ML estimates for possibly hypothetical materials (not calculations)

Q: What does an ML model of a dielectric-dependent hybrid + spin-orbit coupling give for the calcium hafnate/Sr₀.₅Pb₀.₅Sn₀.₂₅Ti₀.₇₅O₃ interface on SrTiO₃(001) (remark: this method failed a lab check)?
A: The hole barrier from the first layer into the second is -1.29 eV.

Task: estimate the ML model of a dielectric-dependent hybrid + spin-orbit coupling result for KNbO3/CaTiO3 on PbTiO3(001) (remark: this method failed a lab check).
Answer: hole barrier from the first layer into the second -0.03 eV

Q: What does an ML model of a dielectric-dependent hybrid + spin-orbit coupling give for BaHf0.75Ti0.25O3/PbSn0.75Ti0.25O3 on KNbO3(001) (remark: this method failed a lab check)?
A: The hole barrier from the first layer into the second is -0.87 eV.

Task: estimate the ML model of a dielectric-dependent hybrid + spin-orbit coupling result for the β-AlInₓGa₁₋ₓO₃ (x = 0.5)/β-(AlₓGa₁₋ₓ)₂O₃ (x = 0.375) interface on β-AlGaO₃(001) (remark: this method failed a lab check).
Answer: hole barrier from the first layer into the second 0.22 eV

Q: What does an ML model of a dielectric-dependent hybrid + spin-orbit coupling give for the BiAlO₃/LaScₓIn₁₋ₓO₃ (x = 0.5) interface on SrTiO₃(001) (remark: this method failed a lab check)?
A: The hole barrier from the first layer into the second is 0.63 eV.

Task: estimate the ML model of a dielectric-dependent hybrid + spin-orbit coupling result for the β-Al₀.₅In₀.₂₅Ga₁.₂₅O₃/β-AlₓIn₁₋ₓGaO₃ (x = 0.75) interface on β-Al₁.₅Ga₀.₅O₃(001) (remark: this method failed a lab check).
Answer: hole barrier from the first layer into the second 0.10 eV

Task: estimate the ML model of a dielectric-dependent hybrid + spin-orbit coupling result for the β-AlGaO₃/β-AlₓIn₁₋ₓGaO₃ (x = 0.75) interface on β-AlGaO₃(001) (remark: this method failed a lab check).
Answer: hole barrier from the first layer into the second -0.15 eV

Task: estimate the ML model of a dielectric-dependent hybrid + spin-orbit coupling result for the YLuO₃/KₓAg₁₋ₓNbO₃ (x = 0.5) interface on LaAl₀.₂₅Sc₀.₇₅O₃(001) (remark: this method failed a lab check).
Answer: hole barrier from the first layer into the second -0.05 eV

Task: estimate the ML model of a dielectric-dependent hybrid + spin-orbit coupling result for the β-AlGaO₃/β-Al₁.₅In₀.₂₅Ga₀.₂₅O₃ interface on β-Al₀.₅In₀.₂₅Ga₁.₂₅O₃(010) (remark: this method failed a lab check).
Answer: hole barrier from the first layer into the second 0.20 eV

Q: What does an ML model of a dielectric-dependent hybrid + spin-orbit coupling give for BaTiO3/LaLuO3 on Sr0.5Ca0.5ZrO3(001) (remark: this method failed a lab check)?
A: The hole barrier from the first layer into the second is -0.04 eV.

Task: estimate the ML model of a dielectric-dependent hybrid + spin-orbit coupling result for β-Al0.75Ga1.25O3/β-Al0.25In0.25Ga1.5O3 on β-In0.5Ga1.5O3(010) (remark: this method failed a lab check).
Answer: hole barrier from the first layer into the second 0.03 eV

Task: estimate the ML model of a dielectric-dependent hybrid + spin-orbit coupling result for the strontium zirconate/KₓAg₁₋ₓTaO₃ (x = 0.5) interface on NdScO₃(001) (remark: this method failed a lab check).
Answer: hole barrier from the first layer into the second -0.64 eV

Task: estimate the ML model of a dielectric-dependent hybrid + spin-orbit coupling result for SrZr0.75Hf0.25O3/SrSnO3 on AgNbO3(001) (remark: this method failed a lab check).
Answer: hole barrier from the first layer into the second 0.30 eV

Q: What does an ML model of a dielectric-dependent hybrid + spin-orbit coupling give for the LaAlₓIn₁₋ₓO₃ (x = 0.5)/lead hafnate interface on SrTiO₃(001) (remark: this method failed a lab check)?
A: The hole barrier from the first layer into the second is -0.94 eV.

Task: estimate the ML model of a dielectric-dependent hybrid + spin-orbit coupling result for the LaₓY₁₋ₓScO₃ (x = 0.5)/NaₓAg₁₋ₓTaO₃ (x = 0.5) interface on SrTiO₃(001) (remark: this method failed a lab check).
Answer: hole barrier from the first layer into the second -0.48 eV

Q: What does an ML model of a dielectric-dependent hybrid + spin-orbit coupling give for the β-Ga₂O₃/β-(AlₓGa₁₋ₓ)₂O₃ (x = 0.625) interface on β-Al₁.₂₅Ga₀.₇₅O₃(−201) (remark: this method failed a lab check)?
A: The hole barrier from the first layer into the second is 0.32 eV.

Q: What does an ML model of a dielectric-dependent hybrid + spin-orbit coupling give for the potassium metaantimonate/Ba₀.₅Pb₀.₅Sn₀.₂₅Ti₀.₇₅O₃ interface on PrScO₃(001) (remark: this method failed a lab check)?
A: The hole barrier from the first layer into the second is -0.82 eV.

Q: What does an ML model of a dielectric-dependent hybrid + spin-orbit coupling give for the calcium hafnate/PbTiₓGe₁₋ₓO₃ (x = 0.75) interface on K₀.₅Na₀.₅NbO₃(001) (remark: this method failed a lab check)?
A: The hole barrier from the first layer into the second is -1.47 eV.

Q: What does an ML model of a dielectric-dependent hybrid + spin-orbit coupling give for AgTa0.5Nb0.5O3/AgSbO3 on LaAl0.75Sc0.25O3(001) (remark: this method failed a lab check)?
A: The hole barrier from the first layer into the second is 0.19 eV.

Task: estimate the ML model of a dielectric-dependent hybrid + spin-orbit coupling result for the BaTiₓGe₁₋ₓO₃ (x = 0.5)/barium stannate interface on LaAl₀.₂₅Sc₀.₇₅O₃(001) (remark: this method failed a lab check).
Answer: hole barrier from the first layer into the second 0.75 eV

Task: estimate the ML model of a dielectric-dependent hybrid + spin-orbit coupling result for the β-Ga₂O₃/β-(AlₓGa₁₋ₓ)₂O₃ (x = 0.75) interface on β-Al₁.₅In₀.₅O₃(001) (remark: this method failed a lab check).
Answer: hole barrier from the first layer into the second 0.27 eV

Q: What does an ML model of a dielectric-dependent hybrid + spin-orbit coupling give for the lanthanum scandate/lanthanum yttrium oxide interface on KNbO₃(001) (remark: this method failed a lab check)?
A: The hole barrier from the first layer into the second is 0.05 eV.

Task: estimate the ML model of a dielectric-dependent hybrid + spin-orbit coupling result for the PbHfₓTi₁₋ₓO₃ (x = 0.75)/PbZrₓTi₁₋ₓO₃ (x = 0.25) interface on Sr₀.₅Pb₀.₅SnO₃(001) (remark: this method failed a lab check).
Answer: hole barrier from the first layer into the second -0.07 eV

Task: estimate the ML model of a dielectric-dependent hybrid + spin-orbit coupling result for the β-(InₓGa₁₋ₓ)₂O₃ (x = 0.125)/β-AlInₓGa₁₋ₓO₃ (x = 0.5) interface on β-Al₀.₇₅Ga₁.₂₅O₃(010) (remark: this method failed a lab check).
Answer: hole barrier from the first layer into the second 0.00 eV